Estimates, from a fitted model

The ML-estimated formation enthalpy of Zn$_{4}$OF$_{6}$ equals -2.52 eV atom⁻¹.
The ML-estimated bulk modulus B of Na$_{1.97}$K$_{0.03}$ZnF$_{4}$ takes the value 43.4 GPa.
The room-temperature ML-estimated lattice thermal conductivity of P4/nmm GdAuAs$_{2}$ is 3.24 W m⁻¹ K⁻¹.
It is well established that the ML-estimated linear thermal expansion coefficient of Ni$_{3}$GeRh$_{2}$ is 12.1 10⁻⁶ K⁻¹.
// ScCuTe$_{2}$: ML-estimated band gap is 0.62 electron volts
The reference value for the ML-estimated bulk modulus of Li$_{2}$CuGe is 59 GPa.
CsEuSiSe4's ML-estimated E_g is 1.18 eV.
Actually the ML-estimated direct gap of O$_{0.75}$Be$_{0.25}$ is 5.55 eV.